Read every value below as a machine-learned estimate of what the stated method would give, not as a calculation or measurement. Some random noise has been added.

If you need the interfacial work of separation (both surfaces relaxed, impurity retained by the one that binds it more strongly) for an overlayer of Ir(001) on ZrO<sub>2</sub>(-111) (baddeleyite type) with an amount of O equivalent to 0.67 ML at the buried interface (remark: not checked against measurements), estimated r2SCAN gives about 0.67 J/m².
The short answer is that the estimated r2SCAN relaxed work of adhesion for Os(0001) in contact with rhenium diboride-type ReB<sub>2</sub>(11-20) across an interface containing Mn at 0.45 monolayer coverage (remark: not checked against measurements) is 4.8 J/m².
Estimated relaxed work of adhesion for TiN(001) bonded to WC-terminated ζ-Fe2N-type W<sub>2</sub>C(110) with N at an areal density of 5.0 nm^-2 in between (remark: this method has passed no lab check, and failed one on pairs that react) (estimated r²SCAN+rVV10): 2.0 J/m².
Our estimated r2SCAN estimate of the film-substrate work of separation (including relaxation, with the impurity remaining on the surface where it is more stable) for an overlayer of Nb(110) on B-terminated CuAl2-type Ta<sub>2</sub>B(001) with O at a coverage of 0.56 ML at the buried interface (remark: not checked against measurements) is about 2.3 J/m².
With the estimated r2SCAN functional, the interfacial work of separation (both surfaces relaxed, impurity retained by the one that binds it more strongly) for CuPd(110) on tugarinovite-type WO<sub>2</sub>(100) with P at 13.5 atoms per nm² between them (remark: not checked against measurements) works out to 1.0 J/m².
Entry for Ni(001) in contact with TiO2-terminated cubic perovskite-type SrTiO<sub>3</sub>(001) across an interface containing 10.5 B atoms per square nanometre (remark: not checked against measurements): estimated r2SCAN relaxed work of adhesion = 2.25 J/m².
Based on estimated r2SCAN, the relaxed work of adhesion for B-terminated aluminium diboride-type TiB<sub>2</sub>(0001) coated with Cu(001), with Cl at a coverage of 1/2 ML at the boundary (remark: not checked against measurements) is estimated at about 0.2 J/m².
Entry for the CuPd(110)-on-anti-anatase-type Mo<sub>2</sub>N(001) interface carrying 2/3 ML of Al (remark: not checked against measurements): estimated r2SCAN relaxed interfacial work of separation = 3.1 J/m².
For a system consisting of the Ru(0001)/HfO<sub>2</sub>(111) (baddeleyite type) junction incorporating 1.3e15 atoms/cm² of N (remark: not checked against measurements), the estimated r2SCAN work of separation is 0.1 J/m².
Our estimated r²SCAN+rVV10 estimate of the relaxed work of separation for the Au(001)/rock salt-type VC(001) stack with Cl impurities at 7.4e14 cm⁻² between the layers (remark: this method has passed no lab check, and failed one on pairs that react) is 1.10 J/m².
Turning to a layer of RuAl(110) on a substrate of CrB-type NbB(111) with O at 0.50 monolayer coverage sandwiched between them (remark: this method has passed no lab check, and failed one on pairs that react), the estimated r²SCAN+rVV10 relaxed work of separation (cost per unit area of detaching the film, with the impurity on the more favourable face) amounts to about 2.21 J/m².
